Machine-learning estimates, not calculations

1. Pm-3m LiTl(100) on I41/amd Sn(100): estimated r2SCAN+rVV10 ideal work of separation (W_sep) 1.18 J/m^2
2. P6/mmm YGa2(0001) on Pnna GeAsSe(001): estimated r2SCAN+rVV10 (remark: this method failed a lab check: work of separation) ideal work of separation (W_sep) 2.42 J/m^2
3. hexagonal NbN(10-10)/SrSn(111) interface: estimated r2SCAN+rVV10 ideal work of separation (W_sep) 1.41 J/m^2
4. LuRh2(100)/Fe(110) interface: estimated r2SCAN+rVV10 ideal work of separation (W_sep) 3.87 J/m^2
5. TiSe2(0001)/SiSe2(010) interface: estimated r2SCAN+rVV10 (remark: this method failed a lab check: work of separation) ideal work of separation (W_sep) 0.23 J/m^2
6. Co2FeAl(100)/TiIr3(100) interface: estimated r2SCAN+rVV10 ideal work of separation (W_sep) 6.19 J/m^2
7. ScGe2(010)/CrB4(101) interface: estimated r2SCAN+rVV10 ideal work of separation (W_sep) 3.13 J/m^2
8. P63/mmc MoTe2(0001) on Cmce LaOS(110): estimated r2SCAN+rVV10 ideal work of separation (W_sep) 0.41 J/m^2
9. NdTe(100)/CaF2(111) interface: estimated r2SCAN+rVV10 (remark: this method failed a lab check: work of separation) ideal work of separation (W_sep) 0.45 J/m^2
10. PdCoO2(01-12)/CrO2(100) interface: estimated r2SCAN+rVV10 ideal work of separation (W_sep) 1.81 J/m^2
11. Pm-3n V3Sb(111) on Pm-3m Ti3AlC(111): estimated r2SCAN+rVV10 ideal work of separation (W_sep) 4.25 J/m^2
12. KHoS2(0001)/Cs2TeBr6(111) interface: estimated r2SCAN+rVV10 ideal work of separation (W_sep) 0.37 J/m^2
13. P6/mmm YB2(11-20) on C2/m AlNbO4(20-1): estimated r2SCAN+rVV10 (remark: this method failed a lab check: work of separation) ideal work of separation (W_sep) 2 J/m^2
14. Pm-3m ZrRu(100) on I4/mmm NbGa3(112): estimated r2SCAN+rVV10 ideal work of separation (W_sep) 4.06 J/m^2
15. LaB6(111)/YH2(111) interface: estimated r2SCAN+rVV10 ideal work of separation (W_sep) 1.51 J/m^2
16. Mo3Ge(100)/Al(110) interface: estimated r2SCAN+rVV10 ideal work of separation (W_sep) 3.92 J/m^2
17. Nb2Se(001)/K2PtCl4(001) interface: estimated r2SCAN+rVV10 (remark: this method failed a lab check: work of separation) ideal work of separation (W_sep) 0.58 J/m^2
18. Ti2O(0001)/PbS(100) interface: estimated r2SCAN+rVV10 (remark: this method failed a lab check: work of separation) ideal work of separation (W_sep) 3.2 J/m^2
19. Pd2Ge(11-21)/Ho2O2Se(01-11) interface: estimated r2SCAN+rVV10 (remark: this method failed a lab check: work of separation) ideal work of separation (W_sep) 1.14 J/m^2
20. Pm-3m TiTc(100) on P4/nmm InBi(001): estimated r2SCAN+rVV10 ideal work of separation (W_sep) 2.54 J/m^2
21. Cmmm BiTi8O7(010) on Fddd TiSi2(111): estimated r2SCAN+rVV10 ideal work of separation (W_sep) 1.45 J/m^2
22. I4/mcm Ni2B(110) on Fm-3m Pt(100): estimated r2SCAN+rVV10 ideal work of separation (W_sep) 4.35 J/m^2
23. GdAlO3(001)/cubic C(100) interface: estimated r2SCAN+rVV10 ideal work of separation (W_sep) 2.55 J/m^2
24. YSi(001)/NiSi(001) interface: estimated r2SCAN+rVV10 ideal work of separation (W_sep) 2.71 J/m^2
25. IrO2(100)/PtTe(0001) interface: estimated r2SCAN+rVV10 ideal work of separation (W_sep) 0.77 J/m^2
26. monoclinic Ga2O3(100)/Mg2PN3(100) interface: estimated r2SCAN+rVV10 ideal work of separation (W_sep) 0.92 J/m^2
27. P63/mmc CaIn2P2(10-10) on Fd-3m Ge(110): estimated r2SCAN+rVV10 ideal work of separation (W_sep) 0.95 J/m^2
28. Cs(110)/Nb5N6(10-10) interface: estimated r2SCAN+rVV10 ideal work of separation (W_sep) 0.95 J/m^2
29. P6/mmm YB2(11-20) on Cmcm La3TaO7(001): estimated r2SCAN+rVV10 (remark: this method failed a lab check: work of separation) ideal work of separation (W_sep) 2.84 J/m^2
30. KNdTe2(0001)/BaI2(001) interface: estimated r2SCAN+rVV10 ideal work of separation (W_sep) 0.33 J/m^2
31. AlN(11-20)/Ca2Ga2O5(010) interface: estimated r2SCAN+rVV10 ideal work of separation (W_sep) 2.53 J/m^2
32. NiS(02-21)/Ge2As2Te5(0001) interface: estimated r2SCAN+rVV10 (remark: this method failed a lab check: work of separation) ideal work of separation (W_sep) 0.55 J/m^2